Task: estimate the ML-DFT (r2SCAN) result for Cu3Ag2In3 in Immm.
Answer: 550 nm reflectance 75.8 %

Q: What does ML-DFT (r2SCAN) give for LaNi5Si3 in Cmcm?
A: The interband ε2 at 1 eV is 36.4.

Task: estimate the ML-r²SCAN + SOC result for Ti4Al4H20Br3Cl in C2/m.
Answer: r2SCAN Eg w/ SOC 0.60 eV

Task: estimate the ML-r²SCAN+rVV10 result for Ba2SrS3 in P-3m1.
Answer: bulk modulus under hydrostatic loading 49 GPa

Q: What does ML-DFT (r2SCAN) give for Bi6CdO12 in R-3?
A: The mass per unit volume is 9.07 g/cm^3.

Q: What does ML-DFT (r2SCAN) give for KYP2La6 in P-1?
A: The mass per unit volume is 4.58 g/cm^3.

Q: What does ML-DFT (r2SCAN) give for Cu2InF6 in Pnnm?
A: The C13 is 30 GPa.

Q: What does ML-r²SCAN+rVV10 give for BaGe4O9 in P321?
A: The n-type DOS effective mass is 0.40 m₀.

Task: estimate the ML-hybrid DFT (HSE06) result for K4CaCrMo2O12 in P-3.
Answer: predicted direct band gap 3.89 eV

Task: estimate the ML-DFT (r2SCAN) result for Mn2Sn3 in I4/mmm.
Answer: C11 105 GPa

Q: What does ML-r²SCAN shifted to the HSE06 gap give for CaSO4 in P21/c?
A: The Δn(λ → ∞) is 0.031.

Task: estimate the ML-DFT (r2SCAN) result for Lu5Pd2Sb in I4/mcm.
Answer: average sound speed v_avg 1.85 km s⁻¹

Q: What does ML-DFT (r2SCAN) give for PrCaCo4P4 in P4/mmm?
A: The lowest volume plasmon energy Ep is 18.0 eV.

Q: What does ML-DFT (r2SCAN) give for LaYBa4Ge4 in Pbam?
A: The 550 nm reflectance is 45.1 %.

Task: estimate the ML-r²SCAN+rVV10 result for Ba2Si2TeS7 in P4/mcc (at 300 K).
Answer: thermal-conductivity-weighted median phonon lifetime 16.5 ps

Task: estimate the ML-r²SCAN shifted to the HSE06 gap result for TlAgF4 in Cmmm.
Answer: direct contribution to the absorption coefficient at 589 nm 3.5 per μm

Q: What does ML-DFT (r2SCAN) give for ZrPt7 in Fm-3m?
A: The mass per unit volume is 19.1 g/cm^3.

Task: estimate the ML-r²SCAN+rVV10 result for BaSrCu2Sb2 in P-3m1.
Answer: 633 nm reflectance 48.2 %

Q: What does ML-DFT (r2SCAN) give for La3Mg3PdZnNi in P-6?
A: The C13 is 47 GPa.

Task: estimate the ML-r²SCAN with HSE06 band edges result for Mg5Ga2 on BAs(001) (remark: this method failed a lab check).
Answer: p-type Schottky barrier 0.60 eV

Q: What does ML-DFT (r2SCAN) give for Ba2SrLa9 in R-3m?
A: The C13 is 7 GPa.

Task: estimate the ML-hybrid DFT (HSE06) result for SrCa4Te5 in C2/m.
Answer: electronic part of the polarisability (αel) 48.4 Å³ per formula unit

Q: What does ML-DFT (r2SCAN) give for Sc2TaMoO8 in Cmmm?
A: The DFT+SOC formation energy is -3.16 eV/atom.

Task: estimate the ML-r²SCAN+rVV10 result for P9H16O in P31.
Answer: pressure coefficient of the band gap dE_g/dP -94 meV/GPa

Q: What does ML-r²SCAN+rVV10 give for La4Sc2I3Cl15 in P21/m (at 300 K)?
A: The κL at 100 nm grain size is 0.65 W/m-K.

Task: estimate the ML-r²SCAN shifted to the HSE06 gap result for K3Np2O7 in I4/mmm.
Answer: refractive index at 589 nm (E ⊥ c) 2.08

Task: estimate the ML-DFT (r2SCAN) result for K3AlO3 in P21/c.
Answer: ionic dielectric constant 5.7

Q: What does ML-r²SCAN shifted to the HSE06 gap give for K3Rb3S10O8 in R32?
A: The zero-frequency electronic refractive index is 1.73.

Q: What does ML-DFT (r2SCAN) give for TbCu3S3 in R-3 (at 300 K)?
A: The percent 4-phonon contribution to τ⁻¹ of heat-carrying phonons is 22.5.

Task: estimate the ML-DFT (r2SCAN) result for Cu2MgSiS4 in Pmn21.
Answer: Pugh ratio (K/G) 2.51

Q: What does ML-DFT (r2SCAN) give for Sc6Mg2O in R3m (remark: probably metallic, and in good metals electrons carry most of the heat)?
A: The minimum lattice thermal conductivity is 0.98 W/m-K.

Q: What does ML-DFT (r2SCAN) give for CoTh2Se5 in C2/c (at 300 K)?
A: The κL at 100 nm grain size is 0.82 W/m-K.